# Estimates from a network trained on simulations for known or invented materials (not simulated directly)

crystal  functional  remark  work of separation W_sep [J/m²]
Nb(110) on LaPO4(010) (monazite structure)  ML-r2SCAN+rVV10  this method failed a lab check  0.93
aluminium diboride-type MgB2(10−11)/Zn(0001) interface  ML-r2SCAN+rVV10  this method failed a lab check  1.71
FeB-type HfSi(210)/V(110) interface  ML-r2SCAN+rVV10  this method failed a lab check  4.00
GeO2(0001) (quartz type)/Au(001) interface  ML-r2SCAN+rVV10  this method failed a lab check  0.42
MnP-type NiGe(011)/Co(0001) interface  ML-r2SCAN+rVV10  this method failed a lab check  2.88
anti-rutile-type Ti2N(110)/Ir(111) interface  ML-r2SCAN+rVV10  this method failed a lab check  4.62
rock salt-type KBr(001)/CuZn(110) interface  ML-r2SCAN+rVV10  this method failed a lab check  0.31
A-type sesquioxide-type La2O3(0001)/Ga(010) interface  ML-r2SCAN+rVV10  this method failed a lab check  0.87
Re(0001) on Si-ended Ti3SiC2(0001) (312 MAX structure)  ML-r2SCAN+rVV10  this method failed a lab check  4.58
rhenium diboride-type ReB2(11−20)/Mg(0001) interface  ML-r2SCAN+rVV10  this method failed a lab check  3.12
zircon-type HfSiO4(101)/CuAu(101) interface  ML-r2SCAN+rVV10  this method failed a lab check  1.01
rock salt-type BaO(001)/Ga(010) interface  ML-r2SCAN+rVV10  this method failed a lab check  0.81